# Surrogate-model predictions for known or invented materials

Mg2ThO4 in Pbam, (101) surface | ML-r2SCAN | E_surf 1.01 J/m2
monoclinic Na₄MoSe₅ in P2₁ | ML-r2SCAN+rVV10 | bulk modulus 22.2 GPa
film of PdZn on GaN (0001) | ML-r2SCAN | interfacial energy γ 1.63 J/m2
hexagonal Na₃La₉O₃(BO₃)₈ in P-62m | ML-HSE06 | predicted bandgap energy 5.64 eV
tetragonal Y₄Rh₃Ga in I4/mmm | ML-r2SCAN | plasma energy ħω_p 4.16 eV
tetragonal ZnGeP₂ in I-42d, point defect V(Ge) | ML-r2SCAN with HSE06 band edges (remark: further charges may be stable) | transition level ε(0/−) measured from the VBM 1.52 eV
cubic Au in Fm-3m, calcium dissolved at low concentration | ML-r2SCAN | impurity solution energy relative to its pure element -2.10 eV
hexagonal Ba₃N₂Se in P6₃/mmc | ML-r2SCAN+rVV10 | formation energy -1.22 eV atom⁻¹